Machine-learning estimates, not calculations

Cmcm YGe (010) deposited on Fd-3m MgCu₂ (110) was studied in ML-predicted r2SCAN+rVV10, where its work of separation equals 2.48 J/m².

Within ML-predicted r2SCAN+rVV10, Fm-3m ZrB₁₂ (110) deposited on R-3c LaAlO₃ (11-20) (remark: this method failed a lab check: work of separation) is found to have a work of separation of 2.34 J/m².

Within ML-predicted r2SCAN+rVV10, I4/mcm Co2B(101) on Fm-3m Cu(100) is found to have a work of separation of 3.66 J/m².

Within ML-predicted r2SCAN+rVV10, P-4m2 Si₃Ge (112) [diamond structure (110)] deposited on Pnma CaSnO₃ (001) is found to have a work of separation of 2.67 J/m².